Surrogate-model predictions

ML-estimated HSE06 gives a nearest-neighbor pair of a missing Hf atom and a La_Hf substitution in monoclinic HfO2 a complex binding energy, La_Hf(-1) + v_Hf(0) → La_Hf–v_Hf(-1) of 0.97 eV. ML-estimated HSE06 predicts that Mg on In's site next to Se on O's site in bixbyite In2O3 (Ia-3) (remark: shallow levels aren't counted) has a ε(+1/-1) referenced to the valence band edge of 1.96 eV. ML-HSE06 gives the nearest-neighbour configuration of the N_i defect and the Ti_C substitutional defect in 4H-SiC a binding energy (positive if they attract) (Ti_C(0) + N_i(-1) → Ti_C–N_i(-1)) of 0.81 eV. ML-r2SCAN gives vacancy-assisted Bi on Si sites (with V_Si) in NiSi2 (fluorite-type) an activation energy for migration of 1.92 eV. ML-estimated HSE06 gives a fluorine atom occupying an oxygen site paired with strontium in place of one indium atom in crystalline InGaZnO4, with Ga and Zn ordered in rows a defect-pair binding energy for F_O(+1) + Sr_In(-1) → F_O–Sr_In(0) of 0.66 eV. surrogate HSE06 gives a nearest-neighbor pair of a Li_Si substitution and B in place of one Si atom in β-Si3N4 an energy lowering upon pairing, B_Si(-1) + Li_Si(0) → B_Si–Li_Si(-1) of 0.87 eV. ML-predicted r2SCAN predicts that B migration by the vacancy mechanism in ZnTe (F-43m) (zinc-blende, on Zn's site, paired with a vacancy of Zn, charge -1) has a migration barrier of 1.69 eV. ML-HSE06 predicts that a C atom occupying an As site next to Cl in place of one As atom in zinc-blende BAs has a complex binding energy, C_As(-1) + Cl_As(+1) → C_As–Cl_As(0) of 0.78 eV. surrogate HSE06 predicts that Li migration by the vacancy mechanism in Al2O3 (R-3c) (corundum, on Al's site, paired with a vacancy of Al, charge -5) has a hopping barrier for long-range diffusion of 2.13 eV. ML-estimated HSE06 gives Mg on Ga's site next to Sb on Ga's site in zinc-blende GaP (F-43m) a binding energy, neutral complex from neutral partners of 1.06 eV. estimated HSE06 predicts that C on Ge's site next to Te on Ge's site in germanium (remark: shallow levels aren't counted) has a +2/+1 ionization level above the VBM of 0.37 eV. surrogate HSE06 predicts that the S_As-Sr_Ga complex in zinc-blende GaAs has a neutral binding energy of 2.13 eV. ML-predicted HSE06 predicts that In on Zr's site next to Sr on Zr's site in monoclinic ZrO2 has a binding energy evaluated at the conduction band's bottom of -0.23 eV. ML-HSE06 gives the 1NN complex of the Re_Si substitutional defect with a single Fe interstitial in zinc-blende SiGe (F-43m) (an ordered alloy) a pair binding energy (Re_Si(+1) + Fe_i(0) → Re_Si–Fe_i(+1)) of 0.44 eV. estimated HSE06 gives interstitial Na next to interstitial Na in α-quartz SiO2 (P3221) (remark: shallow levels aren't counted) a charge transition level (+2/0) below the conduction band minimum of 2.65 eV. ML-predicted r2SCAN predicts that Ti on interstitial sites carrying total charge +1 in InGaAs2 (ordered zinc-blende) has a migration energy of 0.96 eV.